Estimated by a model fitted to DFT

ML-estimated r²SCAN+rVV10 predicts that the Ag (111)/TaB (111) (CrB structure) interface (remark: this method has passed no lab check, and failed one on pairs that react) has a work of separation of 2.52 J/m².